ML-r²SCAN gives IrGd [No. 63] an estimated E_g of 0.00 eV.

ML-r2SCAN+rVV10 predicts that C16H23N3O5 [No. 1] has an estimated E_g of 3.37 eV.

ML-r²SCAN predicts that RuFe2Ba12O14 [No. 8] has an estimated E_g of 0.67 eV.

ML-r2SCAN+rVV10 predicts that InAlCl4 [Pnma] has an estimated E_g of 4.34 eV.

ML-r²SCAN gives K8Ca19N7 [No. 225] an estimated E_g of 0.00 eV.

ML-GGA-PBEsol gives CoBe12ScSi2N6 [No. 8] an estimated E_g of 0.00 eV.

ML-r2SCAN+rVV10 predicts that Sn4AsTe7 [P-3m1] has an estimated E_g of 0.00 eV.

ML-r2SCAN+rVV10 gives C9H13Cl2Br3Rh4PtS [No. 2] an estimated E_g of 1.53 eV.

ML-r2SCAN+rVV10 gives Cs2GeCl4 [Pnma] an estimated E_g of 3.88 eV.

ML-r²SCAN predicts that Au4Rh3Ir2Mg6Ba15 [No. 156] has an estimated E_g of 0.00 eV.

ML-r²SCAN predicts that Rh3In14TiLa2 [No. 225] has an estimated E_g of 0.00 eV.

ML-r2SCAN+rVV10 gives sodium orthoborate [No. 217] an estimated E_g of 3.27 eV.